| compound | symmetry | system | functional | remark | result |
|---|---|---|---|---|---|
| Cr9C7N2 | Amm2 | - | ML-r2SCAN meta-GGA | - | ρ(300 K) 11 μΩ cm |
| amorphous Zn31Ga30Se30Al9 oxide | - | - | ML-r2SCAN meta-GGA | a learned potential made the glass | dielectric constant κ (static) 10 |
| monoclinic Sc4Al2O9 | P21/c | - | ML-r2SCAN meta-GGA | - | ε_∞ (r2SCAN) 3.7 |
| W with Re in solid solution (500 K) | - | - | ML-r2SCAN meta-GGA | - | Gibbs free energy of grain boundary segregation -0.6 eV |
| YOF | R-3m | Y vacancy | ML-r2SCAN with HSE06 band edges | further charges may be stable | transition level ε(1+/0) measured from the VBM 1.7 eV |
| trigonal AcTlCu2TeRu2O12(0001) surface | P-31c | from the bulk band edges | ML-HSE06 hybrid DFT | - | IP 6.2 eV |
| orthorhombic BaYAgSe3 | Cmcm | - | ML-r2SCANh | - | low-frequency dielectric constant 15 |
| SrY2O4 | Pnma | (001) surface, from the bulk band edges | ML-HSE06 hybrid DFT | - | IP 6.4 eV |